Estimates, from a fitted model

The ML-estimated formation enthalpy of Sc2AgTe3I is -1.10 eV/atom at ambient temperature.
The ML-estimated formation enthalpy of BaYGaO4 is -3.16 eV/atom at ambient temperature.
The ML-estimated formation enthalpy of Zn0.408Cd0.612Te is -0.56 eV/atom at ambient temperature.
The ML-estimated formation enthalpy of P2S3 is -0.25 eV/atom at ambient temperature.